Machine-learning estimates (not calculations).

BaLaNb2O3N3 [Pmc21] was studied in ML-HSE, where its estimated bandgap equals 2.43 eV.